Calculated results with some random noise added

Q: What does approximate HSE06 give for Sn diffusing interstitially in hafnia (HfO2) [Pca21] (polar orthorhombic, q=0)?
A: The migration energy (E_m) parallel to [1 0 0] is 1.87 eV.

Q: What does approximate HSE06 give for C on Al's site next to Mg on Al's site in alpha-Al2O3 [R-3c] (remark: C_Al–Mg_Al(-5) has rearranged away from the named sites; the host may rearrange around C_Al–Mg_Al(-5); some electrons of C_Al–Mg_Al(-5) may be the host's own; C_Al–Mg_Al(-5) may not be converged; C_Al–Mg_Al(-6) can rearrange into a lower defect; C_Al–Mg_Al(-6) has rearranged away from the named sites; the host may rearrange around C_Al–Mg_Al(-6); some electrons of C_Al–Mg_Al(-6) may be the host's own; C_Al–Mg_Al(-6) may not be converged)?
A: The transition level (5-/6-) above E_v is 8.07 eV.

Q: What does approximate HSE06 give for the Y_Ca-H_i associate in fluorite calcium fluoride?
A: The binding energy (energy released on pairing) for neutral defects is 3.71 eV.

Q: What does approximate HSE06 give for the Cl_O-Hf_Zr associate in monoclinic zirconium dioxide [P21/c] (remark: Cl_O–Hf_Zr(+3) has rearranged away from the named sites; the host may rearrange around Cl_O–Hf_Zr(+3))?
A: The transition level (3+/1+) above E_v is 0.21 eV.

Q: What does approximate HSE06 give for the Ti_Hf-V_Si associate in hafnium orthosilicate (HfSiO4) [I41/amd] (remark: Ti_Hf–v_Si can rearrange into a lower defect; v_Si can rearrange into a lower defect)?
A: The binding energy (energy released on pairing) for (Ti_Hf–V_Si)[3-] from Ti_Hf[0] + V_Si[3-] is 1.04 eV.

Task: estimate the approximate HSE06 result for the Li_Al-S_N associate in 2H-aluminum nitride.
Answer: binding energy (energy released on pairing) for (Li_Al–S_N)[1-] from Li_Al[2-] + S_N[1+] 2.15 eV

Q: What does approximate HSE06 give for Sb on Si's site next to a vacancy of Si in diamond cubic Si [Fd-3m]?
A: The acceptor level (0/1-) above E_v is 1.38 eV.

Q: What does approximate HSE06 give for B on Si's site in Si2N2O [Cmc21]?
A: The donor level (1+/0) above E_v is -0.17 eV.